Machine-learning estimates, not calculations

With estimated r2SCAN+rVV10, we obtain for a trigonal CuScS₂(112̄0)/rhombohedral LaCuO₂(011̄2) stack a work of separation of 1.17 J/m^2. With estimated r2SCAN+rVV10, we obtain for a cubic HfB₁₂(100)/tetragonal HfO₂(001) stack (remark: this method failed a lab check: work of separation) a work of separation of 2.36 J/m^2. With estimated r2SCAN+rVV10, we obtain for a cubic VIr₃(110)/cubic PdSb₂(110) stack a work of separation of 3.99 J/m^2. Calculations on a cubic NiAl(111)/HfO₂(100) [Pca2₁] stack with estimated r2SCAN+rVV10 (remark: this method failed a lab check: work of separation) yield a work of separation of 1.55 J/m^2. Calculations on a hexagonal Ru(101̄0)/trigonal CaSb₂O₆(112̄0) stack with estimated r2SCAN+rVV10 (remark: this method failed a lab check: work of separation) yield a work of separation of 2.78 J/m^2. With estimated r2SCAN+rVV10, we obtain for a trigonal PtTe₂(0001)/tetragonal Ti₅Se₄(100) stack a work of separation of 0.44 J/m^2. With estimated r2SCAN+rVV10, we obtain for a hexagonal LiNbO₂(0001)/rhombohedral CaCO₃(101̄1) stack a work of separation of 1.05 J/m^2. Calculations on a monoclinic NdSe₂(100)/tetragonal BiOBr(001) stack with estimated r2SCAN+rVV10 yield a work of separation of 0.3 J/m^2. Calculations on F-43m ScNiBi(110) on P42/mnm MnO2(110) with estimated r2SCAN+rVV10 yield a work of separation of 2.52 J/m^2. Calculations on I4/mmm Ba2ZrO4(110) on I41/amd ScVO4(110) with estimated r2SCAN+rVV10 yield a work of separation of 1.14 J/m^2. With estimated r2SCAN+rVV10, we obtain for a rhombohedral Sb(011̄5)/tetragonal CrO₂(100) stack a work of separation of 0.95 J/m^2. Calculations on a cubic Th(111)/cubic Li(111) stack with estimated r2SCAN+rVV10 yield a work of separation of 1.22 J/m^2. Calculations on a cubic TiRu(110)/rhombohedral RbLaS₂(101̄1) stack with estimated r2SCAN+rVV10 (remark: this method failed a lab check: work of separation) yield a work of separation of 1.4 J/m^2. With estimated r2SCAN+rVV10, we obtain for an orthorhombic NbB(001)/tetragonal ZnF₂(100) stack (remark: this method failed a lab check: work of separation) a work of separation of 1.84 J/m^2. With estimated r2SCAN+rVV10, we obtain for a cubic HoTe(100)/tetragonal V₅Si₃(100) stack a work of separation of 2.2 J/m^2. With estimated r2SCAN+rVV10, we obtain for Pm-3n V3Sb(110) on Fm-3m Fe3Al(100) a work of separation of 5.35 J/m^2. With estimated r2SCAN+rVV10, we obtain for a cubic Co(100)/hexagonal Ti₅Si₃(101̄0) stack a work of separation of 5.24 J/m^2. Calculations on a cubic Cu₃TaSe₄(110)/cubic Ge(110) stack with estimated r2SCAN+rVV10 yield a work of separation of 0.94 J/m^2. With estimated r2SCAN+rVV10, we obtain for a hexagonal La(0001)/orthorhombic CaB₂O₄(001) stack (remark: this method failed a lab check: work of separation) a work of separation of 0.71 J/m^2. With estimated r2SCAN+rVV10, we obtain for a rhombohedral GeTe(112̄0)/cubic CsBr(110) stack a work of separation of 0.3 J/m^2. Calculations on a monoclinic BaBiO₃(101̄)/monoclinic YTaO₄(010) stack with estimated r2SCAN+rVV10 yield a work of separation of 1 J/m^2. With estimated r2SCAN+rVV10, we obtain for a cubic Bi₂Ir₂O₇(110)/rhombohedral Sr₃P₂O₈(011̄2) stack (remark: this method failed a lab check: work of separation) a work of separation of 1.25 J/m^2. Calculations on a cubic BaSnO₃(110)/orthorhombic LaLuO₃(001) stack with estimated r2SCAN+rVV10 yield a work of separation of 3.02 J/m^2. With estimated r2SCAN+rVV10, we obtain for an orthorhombic Pt₃Ge₂(001)/hexagonal LaCu₂(101̄0) stack a work of separation of 2.69 J/m^2. With estimated r2SCAN+rVV10, we obtain for an orthorhombic CuSe₂(101)/hexagonal Os(101̄0) stack a work of separation of 3.06 J/m^2. Calculations on a hexagonal Sr(101̄1)/hexagonal PtSn(101̄0) stack with estimated r2SCAN+rVV10 yield a work of separation of 1.99 J/m^2. Calculations on Cmcm HfGe2(010) on P63/mcm Zr5Si3(10-10) with estimated r2SCAN+rVV10 yield a work of separation of 3.86 J/m^2. With estimated r2SCAN+rVV10, we obtain for Fm-3m Pt(111) on P-3m1 ZrTe2(0001) a work of separation of 1.14 J/m^2. With estimated r2SCAN+rVV10, we obtain for a cubic Ca₃SnO(110)/cubic CdTe(110) stack a work of separation of 1.42 J/m^2. With estimated r2SCAN+rVV10, we obtain for a hexagonal Zr₅Ge₃(101̄0)/orthorhombic YGe(010) stack a work of separation of 2.89 J/m^2. Calculations on a hexagonal MoP(0001)/monoclinic Pt₃Si(101̄) stack with estimated r2SCAN+rVV10 yield a work of separation of 4.26 J/m^2. Calculations on a hexagonal AlB₂(0001)/trigonal SrMg₂N₂(0001) stack with estimated r2SCAN+rVV10 (remark: this method failed a lab check: work of separation) yield a work of separation of 1.34 J/m^2.